| Crystal | Symmetry | Theory | Remark | Result |
|---|---|---|---|---|
| SiSn2PbO8 | P2 | ML-r2SCAN, quasi-harmonic to first order | - | mean linear thermal expansion at 300 K by r2SCAN 5 10⁻⁶/K |
| interface of InAs with GaSb0.5625As0.4375, pseudomorphic on GaSb(001) | - | ML-HSE06 with spin–orbit coupling | this method failed a lab check | electron barrier from the first layer into the second 0.5 eV |